SrAg(GeO3)2 (R-3) / ML-DFT-r2SCAN / clamped-ion permittivity ε_∞ computed with the r2SCAN functional 4.94
monoclinic Ba4Ca2RuSbO12 (C2/m, monoclinic) / ML-DFT-HSE06 / optical dielectric constant 4.95
cubic BaSrMgSeO6 (F-43m, cubic) / ML-DFT-HSE06 / optical dielectric constant 3.62
rhombohedral K2Nd2CdSnSe7 (R3m, rhombohedral) / ML-DFT-HSE06 / optical dielectric constant 5.70
MgZn2Be2Te5 (Pna21) / ML-DFT-HSE06 / optical dielectric constant 6.58
triclinic K2HgSiO4 (P-1, triclinic) / ML-DFT-r2SCAN / optical dielectric constant 2.96
cubic SrSe (Fm-3m, cubic) / ML-r²SCAN and r²SCAN+rVV10 / optical dielectric constant 4.72
LiLa2O2(AsO4) (P2/c) / ML-r²SCANh / optical dielectric constant 3.52
orthorhombic CdPdSn2O7 (Cmcm, orthorhombic) / ML-DFT-r2SCAN / optical dielectric constant 5.81
trigonal Nd2O2Te (P-3m1, trigonal) / ML-DFT-r2SCAN / optical dielectric constant 5.99
monoclinic SbP2O6F (C2/c, monoclinic) / ML-DFT-HSE06 / optical dielectric constant 2.74
monoclinic Na2Ti6O13 (C2/m, monoclinic) / ML-r²SCANh / optical dielectric constant 4.42
orthorhombic CdGaSbTe (Pca21, orthorhombic) / ML-DFT-r2SCAN / clamped-ion permittivity ε_∞ computed with the r2SCAN functional 11.1
tetragonal Mg6ZnCdSe8 (P4/mbm, tetragonal) / ML-r²SCAN and r²SCAN+rVV10 / optical dielectric constant 5.64
triclinic Ba2Ni7F18 (P-1, triclinic) / ML-r²SCAN+U and HSE06 / optical dielectric constant 2.44
monoclinic In3SbP2 (Cc, monoclinic) / ML-r²SCAN and r²SCAN+rVV10 / optical dielectric constant 11.6